At the ML-r2SCAN meta-GGA level, the (132) surface of Mg4CTaN6 (C2/m) shows an E_vac − E_F of 3.88 eV.